tetragonal SmMg3Al2 (P4/mmm) by ML-r²SCAN (remark: 4f levels left out) → estimated energy gap 0.0 eV
amorphous hafnium-arsenic-tellurium (24 at.% Hf, 16 at.% As and 60 at.% Te) by ML-r2SCAN+rVV10 (remark: a learned potential made the glass) → mass density 6.8 g/cm3
monoclinic MgTi2S4 (C2/m) by ML-r²SCAN → B0 72 GPa
AlAs0.875P0.125/Zn0.375Cd0.625S on GaAs(001) by ML-HSE06 with spin–orbit coupling (remark: this method failed a lab check) → conduction-band edge of Zn0.375Cd0.625S above that of AlAs0.875P0.125 -0.6 eV
Hf gate electrode on a-HfSiO4 by ML-r²SCAN (remark: a learned potential made the glass; this method failed a lab check) → eWF 3.9 eV
cubic NaCl(100)/c-BN(100) heterointerface, coincidence cell 2 by ML-r2SCAN+rVV10 with HSE06 band edges → valence-band edge of NaCl above that of BN -2.4 eV
Tb2C2Te (C2/m), (001) surface by ML-RPBE → H2O adsorption energy using the revised PBE functional of Hammer, Hansen and Nørskov -0.6 eV
tetragonal Ca2NiSi2O7 (100) (P-421m), from the bulk band edges by ML-HSE → VBM depth below vacuum 7.4 eV
Ca2BrClF2 (Cmmm) by ML-r2SCAN+rVV10 (remark: without LO-TO splitting) → highest optical phonon frequency at Γ 376 cm^-1
tetragonal LaYNa2O2Se2 (P4mm) by ML-r²SCAN → G 32 GPa
tetragonal CoNi9Sb2 (001) (P4/mmm) by ML-r²SCAN → specific surface energy 1.6 J/m2
amorphous Bi-Ge-In-O (cation ratio Bi:Ge:In = 61:34:5) by ML-r2SCAN+rVV10 (remark: a learned potential made the glass) → mass density 7.3 g/cm3
cubic ordered Cd0.75Zn0.25S (P-43m), neutral sulfur vacancy, S-rich by ML-r2SCAN+rVV10 → defect formation enthalpy ΔHf 3.0 eV
Y6Co12As7 (R3) by ML-GGA-PBEsol → estimated energy gap 0.0 eV
cubic KBr(100)/tetragonal YPO4(100) heterointerface by ML-r2SCAN+rVV10 with HSE06 band edges → valence-band edge of KBr above that of YPO4 1.2 eV
β-Al0.75Ga1.25O3/β-AlGaO3 on β-Al0.5In0.25Ga1.25O3(010) by an ML model of a dielectric-dependent hybrid with spin–orbit coupling (remark: this method failed a lab check) → valence-band edge of β-Al0.75Ga1.25O3 above that of β-AlGaO3 0.0 eV
Ag5Au (Pc) by ML-r²SCAN → heat of formation 0.0 eV per atom
La solute in Ti at 600 K by ML-r²SCAN → free energy of solute segregation to grain boundaries -0.4 eV
triclinic HfCd2In2As4O17 (P1) by ML-r²SCAN → orientation-averaged linear expansion coefficient α(300 K) 6 ppm/°C
RbInSnSe4 (R-3) by ML-r2SCANh → optical dielectric constant 5.0
monoclinic Sr3Zn3In2Au3 (C2/m) by ML-r²SCAN → estimated energy gap 0.0 eV
orthorhombic Na2PdSe2 (Immm), interstitial hydrogen by an ML model of the study of a defect (r2SCAN+rVV10, against HSE06's band edges) (remark: further charges may be stable) → defect formation energy at mid-gap under the most favorable growth conditions 1.6 eV
tetragonal TlNdTe4 (P4/nbm) by ML-r2SCAN+rVV10 → valence-band hole effective mass 0.4 m_0
trigonal AlCr3B3W12 (P-3m1) by ML-r²SCAN → ωp 3.2 eV